Within ML-r²SCAN+rVV10, a-Se42Ge40Si12Zr6 (remark: a learned potential made the glass) is found to have a formation energy of -0.2 eV/atom.
Within ML-r²SCAN, IrRu/amorphous ZrO2, with 7 interfacial O atoms per nm² (remark: a learned potential made the glass) is found to have a unrelaxed work of separation of 2.0 J/m².